Approximate values: calculated results with some random noise added.

Note on a defect pair of N incorporated on the O sublattice and Ge incorporated on the In sublattice in bixbyite In2O3 (remark: the host may rearrange around Ge_In–N_O(+5); Ge_In–N_O(+5) may not be converged): (+3/+5) charge transition level above the VBM with approximate PBE0 is 1.2 eV.
In the approximate HSE06 description of Ca on Ga's site next to Fe on Ga's site in wurtzite GaN (P63mc), the (0/+1) charge transition level above the VBM is 0.29 eV.
Applied to a defect pair of Ti incorporated on the Si sublattice and P incorporated on the Si sublattice in β-Si3N4 (P63/m), approximate r2SCAN gives the (−2/0) charge transition level above the VBM as about 3.65 eV.
The value we adopt for the approximate PBE0 (+1/+2) charge transition level above the VBM of a defect pair of Ta incorporated on the Hf sublattice and La incorporated on the Hf sublattice in monoclinic HfO2 (P21/c) (remark: the host may rearrange around La_Hf–Ta_Hf(+2)) is 0.7 eV.
